Output of a DFT surrogate for materials that may not exist (not first-principles results)

[an ML model of the study of adsorption in HSE06 (starting from r2SCAN's structures)] MgCs3C4(100) [#139]: HSE06 adsorption energy of H = -0.2 eV
[ML-DFT-HSE06] V14Sn3Ge7Se2S43 [#139]: predicted electronic band gap = 1.2 eV
[ML-DFT-HSE06] glassy germanium-arsenic-tellurium-selenium (28 at.% Ge, 7 at.% As, 39 at.% Te and 26 at.% Se) (remark: a learned potential made the glass): predicted energy gap excluding band tails = 1.5 eV
[ML-DFT-HSE06] Sr2ZnN2 [I4/mmm], Li on Zn's site (remark: further charges may be stable): acceptor level (0/-1) above Ev = 0.3 eV